La2InAu15 (Pm), (10-1) surface by ML-DFT (r2SCAN) → work function 4.41 eV
C4H6S3 (P2_1/c) by ML-r2SCAN+rVV10 → hole mass 5.3 m_e
P4_12_12 Ti5Si4(001)/F-43m CdSe(110) contact by ML-r2SCAN+rVV10 with HSE06 band edges (remark: this method failed a lab check) → electron barrier -0.18 eV
Bi4OS8Sc2 (P-31c) by ML-r2SCAN and r2SCAN+rVV10 → electronic permittivity 9.8
MnNbO4 (P-1) by ML-r2SCAN+U → shear modulus 75 GPa
MgB6 (Pm-3m) by ML-DFT (r2SCAN) → electronic permittivity 8.2
Bi2CaO6Si (1 0 0) surface (C2/c) by ML-DFT (r2SCAN) → ionization energy 5.63 eV
Ac4Ce7N14Y3 (Pmm2) by ML-DFT (r2SCAN) → shear modulus 65 GPa